Rough figures, taken from calculations and perturbed at random.

Turning to the In0.125Ga0.875As0.1875P0.8125/InAlP (In fraction 0.1875) interface grown on GaP(001), the approximate HSE06 + SOC valence-band edge of In0.125Ga0.875As0.1875P0.8125 above that of In0.1875Al0.8125P amounts to about 0.6 eV.
The approximate r²SCAN+rVV10 prediction for the separation work of tetragonal Pt2Si(112) covered by cubic Ta3Al2C(110) is 4.34 J/m².
The hole injection barrier that approximate r²SCAN with HSE06 band edges assigns to ZrAl3 on CdSe(000-1) (remark: this method failed its lab check) is about 1.69 eV.
Result for vanadium interstitial migration in tin dioxide (P42/mnm, #136, rutile, charge state +3, unpaired electrons: 2), approximate HSE06 level, ΔE_m ([0 0 1] direction): 1.0 eV.
The solute segregation energy at the strongest trapping site obtained with approximate r²SCAN for the Ni(Ru) alloy at 750 K is about -0.34 eV.
With exchange and correlation described by approximate r²SCAN, the ΔE relative to the closest pair (lowest found, q = 0, d = 4.34 Å) for the F–Zn complex (F_O–Zn_In) in bixbyite indium oxide is 0.22 eV.
In the approximate r²SCAN+rVV10 description of the 1L antimonene/PtTe interface, the unrelaxed separation energy per unit area is 0.3 J/m².
The value we adopt for the approximate r²SCAN+rVV10 with HSE06 band edges valence-band edge of ScAl3N4 above that of CaNb2O4 of monoclinic ScAl3N4(010) [wurtzite (11-20)]/orthorhombic CaNb2O4(010) is -4.1 eV.
With approximate r²SCAN (VASP, relaxed, spin orbit: False), the segregation energy with respect to a bulk site for substitutional In on Si site 3 of plane 2, with 4 Si nearest neighbors, in sample 4 of an amorphous Ti0.33Si0.67 contact to Si is -0.63 eV.
Within the approximate PBE0 approximation, the ε(1+/0) − E_v for La on Zr's site next to Mg on Hf's site in HfZrO4 (Pc, an ordered alloy) (remark: the host may rearrange around La_Zr–Mg_Hf(+1); the host may rearrange around La_Zr–Mg_Hf(0)) takes the value 0.54 eV.
Method: approximate r²SCAN+rVV10 with HSE06 band edges; property: conduction-band edge of Sr2B2O5 above that of Ta3N5; structure: monoclinic Sr2B2O5(101)/orthorhombic Ta3N5(001); value: about 1.9 eV.
The short answer is that the approximate r²SCAN (VASP, relaxed) segregation energy with respect to a bulk site for phosphorus incorporated in the film on the silicon site surrounded by 8 titanium and 1 silicon atoms (site 4) in sample 23 of silicon contacted with amorphous Ti0.50Si0.50 is about -1.57 eV.
Going by approximate HSE06, the metastable ε(0/1−) − E_v for F on O's site next to N on O's site in ZrSiO4 (I41/amd) should be 6.36 eV.
